Values estimated by a neural network for real and hypothetical materials

Crystal, Space group, System, Functional, Remark, Result
monoclinic ordered Ga0.75Al0.25N, "Cm, monoclinic", substitutional Mg impurity at the Al site, "an ML model of the study of a defect (r2SCAN, against HSE06's band edges, with one trapped carrier's self-interaction removed)", further charges may be stable, "E_form (mid-gap Fermi level, growth conditions favoring the defect) 0.7 eV"
trigonal Ca6SnGe6O20, "P3221, trigonal", "Ge-on-Sn antisite defect, at the chemical potential limit most favorable to the defect", ML-r2SCAN with HSE06 band edges, further charges may be stable, formation energy ΔEf with the Fermi level at the center of the bandgap 0.0 eV
monoclinic NaSi, "C2/c, monoclinic", "interstitial H, at the chemical potential limit most favorable to the defect", ML-r2SCAN with HSE06 band edges, further charges may be stable, formation energy ΔEf with the Fermi level at the center of the bandgap 1.3 eV
orthorhombic CaZrO3, "Pnma, orthorhombic", "substitutional C impurity at the O site, at the chemical potential limit most favorable to the defect", ML-r2SCAN with HSE06 band edges, further charges may be stable, formation energy ΔEf with the Fermi level at the center of the bandgap 3.3 eV
rhombohedral Li8PbO6, "R-3, rhombohedral", "substitutional Mn impurity at the Li site, at the chemical potential limit most favorable to the defect", ML-r2SCAN with HSE06 band edges, further charges may be stable, formation energy ΔEf with the Fermi level at the center of the bandgap 2.0 eV
monoclinic H3Zn2SbO6, "C2/m, monoclinic", "missing H atom, at the chemical potential limit most favorable to the defect", ML-r2SCAN with HSE06 band edges, further charges may be stable, formation energy ΔEf with the Fermi level at the center of the bandgap 1.4 eV
orthorhombic Zn4Sb2Te3, "P2221, orthorhombic", "missing Zn atom, at the chemical potential limit most favorable to the defect", ML-r2SCAN+rVV10 with HSE06 band edges, further charges may be stable, formation energy ΔEf with the Fermi level at the center of the bandgap 0.3 eV
monoclinic KPH2S2, "C2/c, monoclinic", "missing K atom, at the chemical potential limit most favorable to the defect", ML-r2SCAN with HSE06 band edges, further charges may be stable, formation energy ΔEf with the Fermi level at the center of the bandgap 0.4 eV
monoclinic BaSr2Li2Cd2SnS7, "C2, monoclinic", "Sn-on-Sr antisite defect, at the chemical potential limit most favorable to the defect", ML-r2SCAN with HSE06 band edges, further charges may be stable, formation energy ΔEf with the Fermi level at the center of the bandgap 0.5 eV
trigonal Ba3HgNb2O9, "P-3m1, trigonal", "O self-interstitial, at the chemical potential limit most favorable to the defect", ML-r2SCAN with HSE06 band edges, further charges may be stable, formation energy ΔEf with the Fermi level at the center of the bandgap 1.8 eV
hexagonal SiC, "P63mc, hexagonal", substitutional Ga impurity at the Si site, "an ML model of the study of a defect (r2SCAN, against HSE06's band edges)", further charges may be stable, "E_form (mid-gap Fermi level, growth conditions favoring the defect) 1.2 eV"
triclinic LaNbO4, "P-1, triclinic", "O self-interstitial, at the chemical potential limit most favorable to the defect", ML-r2SCAN with HSE06 band edges, further charges may be stable, formation energy ΔEf with the Fermi level at the center of the bandgap 1.4 eV